Estimates, from a fitted model

Columns: ML-estimated band gap [eV]; ML-estimated thermal conductivity [W/m·K]
BaSeF is 2.1 1.5
Ba2AsBiSe5 is 1.2 0.49
Cs0.2Na1.8Ga2GeS6 is 3.3 1.2
Sr2TaMoO6 is 1.4 3.7
triclinic Nb3Fe11O24 (P1) is 1.9 3.9
cubic Cs2Sn0.95In0.06I5.94 (Fm-3m) is 1.2 0.41
Sr2SnIrO6 is 1.0 2.9
RbCuHfTe3 is 0.51 0.72
GaAg9S6 is 1.2 0.29
Mg2TaN3 is 2.4 5.4
Na2Mg0.06Ni0.94PdO4 is 1.4 4.8
Cs2.8Rb0.2Tl2Cl9 is 3.2 0.52
orthorhombic NaLaGa4S8 (Fddd) is 3.2 1.1
Cu2ZnP1.2Sb0.8S6 is 2.0 1.0
Cr3Bi8Te6S6 is 0.09 0.57
AsClO4 is 4.7 3.0